Formula, Symmetry, Theory, Remark, Result
amorphous Zn40In26Ga18Al16 oxide, -, ML-DFT (r2SCAN), a learned potential made the glass, static relative permittivity ε_r 13
(0 0 1)-oriented Al4CoGa4In3P12 surface, "P1, no. 1", ML-r2SCAN+rVV10, -, surface formation energy 1.1 J/m^2